Estimated by a model fitted to DFT

I-42m Cu2CdSiTe4(001) on F-43m GaSb(100) was studied in surrogate r²SCAN+rVV10, where its work of separation equals 1.21 J/m².

a P4_2/mnm TiO2 (100)/R3c LiTaO3 (11-20) stack was studied in surrogate r²SCAN+rVV10, where its work of separation equals 2.65 J/m².